crystal & symmetry & case & functional & surface energy γ [J m-2] \\
\hline
Sc2MgH6 & Fm-3m & (111) surface & ML-r²SCAN & 0.72 \\